Learned estimates of DFT results for real and hypothetical materials

Calculations on amorphous Ga0.89Zn0.11O1.445 with ML-r2SCAN (remark: a learned potential made the glass) yield a static dielectric constant of 11.3.
With ML-r2SCAN, we obtain for PtTi5N4 (No. 147) a mean linear thermal expansion at 300 K of 7.9 ppm/K.
With ML-r²SCAN+D4, we obtain for Y2TaS6(2-1-12) surface (No. 162) a work function of 6.21 eV.
Calculations on PbBi2SrO6 (No. 146) with ML-r2SCAN yield an electron effective mass of 2.06 electron masses.
With ML-r²SCAN+U, we obtain for Ni2GaNbO6 (No. 146) (remark: without LO-TO splitting) a highest zone-center phonon of 768 cm⁻¹.
Calculations on Pb2ZrO6 (No. 136) with ML-HSE06 yield an estimated band gap of 2.05 eV.
With ML-r²SCAN+rVV10, we obtain for a neutral S monovacancy (V_S) in SrCdS2 (No. 62) (sulfur-rich environment) a formation energy of 2.92 eV.
With ML-r²SCAN+rVV10 with HSE06 band edges, we obtain for ZrCoBi(110) on a CaMg2N2(10-11) substrate a valence offset (film less substrate) of 0.93 eV.